Properties predicted by machine learning for known or invented materials (not calculations).

[ML-r2SCAN+U] Gd2Mn2O7 (Fd-3m), at 300 K: median τ of heat-carrying phonons = 16.9 ps
[ML-r²SCAN] Rb3Ta(O2)4 (rubidium tetraperoxotantalate) (I-42m), at 300 K: median τ of heat-carrying phonons = 3.07 ps
[ML-r2SCAN+rVV10] ordered SrTe0.25S0.75 (P4/mmm), at 300 K: median τ of heat-carrying phonons = 13.2 ps
[ML-r²SCAN] InAl2N3 (Cmc21), at 300 K: median τ of heat-carrying phonons = 115 ps
[ML-r²SCAN] AgTiO(PO4) (silver titanyl phosphate) (C2/c), at 300 K: median τ of heat-carrying phonons = 0.87 ps
[ML-r²SCAN] Cs4NpTi2Pb2O13 (P21212), at 300 K: median τ of heat-carrying phonons = 6.4 ps
[ML-r2SCAN+rVV10] Rb2NaScSb2 (Ibam), at 300 K: median τ of heat-carrying phonons = 11.5 ps
[ML-r²SCAN] BaSrAs2O7 (Pnma), at 300 K: median τ of heat-carrying phonons = 4.11 ps
[ML-r2SCAN+rVV10] CdSnAs2 (cadmium tin diarsenide) (I-42d), at 300 K: median τ of heat-carrying phonons = 115 ps
[ML-r²SCAN] NiPd(CN)6 (Fm-3m), at 300 K: median τ of heat-carrying phonons = 3.61 ps
[ML-r2SCAN+U] Ca2CrSbTe6 (R3), at 300 K: median τ of heat-carrying phonons = 15.9 ps
[ML-r2SCAN+rVV10] Sr4CdPbS6 (P-1), at 300 K: median τ of heat-carrying phonons = 7.8 ps
[ML-r²SCAN] CeThO4 (Pmmn), at 300 K: median τ of heat-carrying phonons = 6.6 ps
[ML-r²SCAN] LiClO4·H2O (C2/c), at 300 K: median τ of heat-carrying phonons = 2.42 ps
[ML-r²SCAN] Cs2Zn3S4 (Ibam), at 300 K: median τ of heat-carrying phonons = 12.6 ps
[ML-r²SCAN] Y2WO6 (yttrium oxytungstate) (P42/mnm), at 300 K: median τ of heat-carrying phonons = 8.9 ps
[ML-r²SCAN] RbAlS2 (P-4m2), at 300 K: median τ of heat-carrying phonons = 3.63 ps
[ML-r2SCAN+U] Al2CrO5 (Cmcm), at 300 K: median τ of heat-carrying phonons = 7.8 ps
[ML-r2SCAN+rVV10] AgSrZnGeSe4 (P-1), at 300 K: median τ of heat-carrying phonons = 6.3 ps
[ML-r²SCAN] B2Pd2O5 (P42/m), at 300 K: median τ of heat-carrying phonons = 33.4 ps
[ML-r²SCAN] RaCuAs (P63/mmc), at 300 K: median τ of heat-carrying phonons = 15.8 ps
[ML-r²SCAN] NdNbSe4 (P2/c), at 300 K: median τ of heat-carrying phonons = 7.8 ps
[ML-r2SCAN+U] Ca2V2O7 (calcium pyrovanadate) (Pmmn), at 300 K: median τ of heat-carrying phonons = 4.01 ps
[ML-r²SCAN] Mn2GeS4 (Cmmm), at 300 K: median τ of heat-carrying phonons = 6.3 ps
[ML-r²SCAN] Li3MoO3F3 (R3), at 300 K: median τ of heat-carrying phonons = 4.05 ps
[ML-r²SCAN] CaPdO3 (R-3), at 300 K: median τ of heat-carrying phonons = 14.8 ps
[ML-r2SCAN+U] Nd2TiVO6 (P21/c), at 300 K: median τ of heat-carrying phonons = 17.7 ps
[ML-r2SCAN+U] Ba2MnO4 (P1), at 300 K: median τ of heat-carrying phonons = 8.6 ps
[ML-r2SCAN+U] Gd2Ni2O5 (P-1), at 300 K: median τ of heat-carrying phonons = 11.0 ps
[ML-r2SCAN+U] Br2VO4 (Fdd2), at 300 K: median τ of heat-carrying phonons = 5.3 ps
[ML-r²SCAN] ZnGaON (Pmc21), at 300 K: median τ of heat-carrying phonons = 63 ps
[ML-r2SCAN+U] B3Fe2CuO9 (I-42m), at 300 K: median τ of heat-carrying phonons = 7.1 ps